Values estimated by a neural network (not calculations).

a-As0.22Sb0.1Se0.68 by ML-r2SCAN+D3 (remark: a learned potential made the glass) → predicted band gap excluding tail states 1.47 eV
amorphous Si97Mg3 oxide by ML-DFT (r2SCAN) (remark: a learned potential made the glass) → predicted bandgap with tail states 5.08 eV
a-Ga0.11Ge0.33Sb0.22Te0.34 by ML-hybrid DFT (HSE06) (remark: a learned potential made the glass) → predicted band gap excluding tail states 1.31 eV
a-Ge0.12S0.88 by ML-hybrid DFT (HSE06) (remark: a learned potential made the glass) → predicted band gap excluding tail states 3.24 eV
a-Si0.12As0.28Se0.41S0.19 by ML-r2SCAN+D3 (remark: a learned potential made the glass) → predicted band gap excluding tail states 2.00 eV
a-SiAlScOxNy (Si:Al:Sc = 49:40:11, O:N = 92:8) by ML-DFT (r2SCAN) (remark: a learned potential made the glass) → predicted bandgap with tail states 3.70 eV
amorphous Si29Sb27Ga12S32 by ML-hybrid DFT (HSE06) (remark: a learned potential made the glass) → predicted band gap excluding tail states 1.78 eV
a-As0.21Se0.41S0.38 by ML-r2SCAN+D3 (remark: a learned potential made the glass) → predicted band gap excluding tail states 1.84 eV
a-Ga0.11Al0.08Te0.68S0.13 by ML-hybrid DFT (HSE06) (remark: a learned potential made the glass) → predicted band gap excluding tail states 1.37 eV
amorphous Ga15Si26As21Te38 by ML-r2SCAN+D3 (remark: a learned potential made the glass) → predicted band gap excluding tail states 1.32 eV
a-Sc0.39Si0.27Al0.18Ti0.16O1.715 by ML-DFT (r2SCAN) (remark: a learned potential made the glass) → predicted bandgap with tail states 3.37 eV
a-Te0.33S0.67 by ML-hybrid DFT (HSE06) (remark: a learned potential made the glass) → predicted band gap excluding tail states 1.77 eV
a-Ge0.27Sb0.73 by ML-hybrid DFT (HSE06) (remark: a learned potential made the glass) → predicted band gap excluding tail states 1.25 eV
a-SiScTaOxNy (Si:Sc:Ta = 76:12:12, O:N = 80:20) by ML-DFT (r2SCAN) (remark: a learned potential made the glass) → predicted bandgap with tail states 3.03 eV
amorphous Si63Sc20Mg11La6 oxynitride with 31% N by ML-DFT (r2SCAN) (remark: a learned potential made the glass) → predicted bandgap with tail states 3.22 eV
amorphous Si21Ge19Te60 by ML-r2SCAN+D3 (remark: a learned potential made the glass) → predicted band gap excluding tail states 1.14 eV
a-As0.24Sb0.08Se0.68 by ML-hybrid DFT (HSE06) (remark: a learned potential made the glass) → predicted band gap excluding tail states 1.99 eV
amorphous Si42Y31Ta20Al7 oxide by ML-hybrid DFT (HSE06) (remark: a learned potential made the glass) → predicted bandgap with tail states 5.27 eV
amorphous Sb20S16Si5Se59 by ML-hybrid DFT (HSE06) (remark: a learned potential made the glass) → predicted band gap excluding tail states 1.83 eV
a-Ge0.21Sb0.11Te0.51Se0.17 by ML-r2SCAN+D3 (remark: a learned potential made the glass) → predicted band gap excluding tail states 1.07 eV
a-Si0.06P0.41Te0.26Se0.27 by ML-r2SCAN+D3 (remark: a learned potential made the glass) → predicted band gap excluding tail states 1.30 eV
a-Ga0.31Ge0.69 by ML-hybrid DFT (HSE06) (remark: a learned potential made the glass) → predicted band gap excluding tail states 1.71 eV
a-Ge0.34Sb0.4Se0.21S0.05 by ML-r2SCAN+D3 (remark: a learned potential made the glass) → predicted band gap excluding tail states 1.08 eV
a-Al0.69Sc0.25Ga0.06O1.5 by ML-DFT (r2SCAN) (remark: a learned potential made the glass) → predicted bandgap with tail states 4.12 eV
amorphous Si51Al29Y20 oxide by ML-hybrid DFT (HSE06) (remark: a learned potential made the glass) → predicted bandgap with tail states 5.75 eV
a-Ge0.32Si0.08Te0.34Se0.26 by ML-r2SCAN+D3 (remark: a learned potential made the glass) → predicted band gap excluding tail states 1.21 eV
a-Al0.63Si0.22Ta0.15O1.76 by ML-hybrid DFT (HSE06) (remark: a learned potential made the glass) → predicted bandgap with tail states 5.15 eV
a-Ge0.43Te0.31Se0.26 by ML-hybrid DFT (HSE06) (remark: a learned potential made the glass) → predicted band gap excluding tail states 1.47 eV
a-SiYTaOxNy (Si:Y:Ta = 46:41:13, O:N = 63:37) by ML-DFT (r2SCAN) (remark: a learned potential made the glass) → predicted bandgap with tail states 3.02 eV
a-La0.44Ta0.3Al0.26O1.8 by ML-hybrid DFT (HSE06) (remark: a learned potential made the glass) → predicted bandgap with tail states 5.21 eV
a-Ga0.03Si0.23S0.74 by ML-hybrid DFT (HSE06) (remark: a learned potential made the glass) → predicted band gap excluding tail states 3.53 eV
a-SiMgOxNy (Si:Mg = 67:33, O:N = 60:40) by ML-DFT (r2SCAN) (remark: a learned potential made the glass) → predicted bandgap with tail states 3.31 eV